{"compound": "SiSn (Sn content 90.625%)/AlGaAs (Al content 31.25%) interface, (001) orientation, at the in-plane lattice constant of InP", "method": "ML-HSE06 + spin-orbit coupling", "remark": "this method failed a lab check", "hole barrier from the first layer into the second [eV]": 0.74}
{"compound": "Y3ScO6", "space_group": "P-1, no. 2", "system": "nitrogen dopant on an oxygen site (N_O)", "method": "ML-r2SCAN with HSE06 band edges", "remark": "further charges may be stable", "transition level above valence band (0/-1) [eV]": 2.23}